Estimates, from a fitted model

Columns: ML-estimated band gap [electron-volts]; ML-estimated formation enthalpy [eV/atom]; ML-estimated hardness [HV]; ML-estimated bulk modulus [GPa]; ML-estimated melting point [K]
YHoO3, 5.8 -3.9 799 153 2531
Na2Ga4O7, 3.9 -2.2 601 83 1479
TbCoS3 (Pnma), 0.68 -1.4 450 90 1490
trigonal SnY2O3F2 (#157), 3.8 -3.5 533 85 1621
Fe0.08KPZn0.92, 1.2 -0.55 310 38.3 1155
orthorhombic AsRbSr (#62), 1.2 -0.9 150 24.6 1267
CrErSe3, 0.64 -1.4 330 75 1565
Li2Ni0.85GeS4Pb0.15 (I-42m), 1.8 -0.9 280 48.5 1121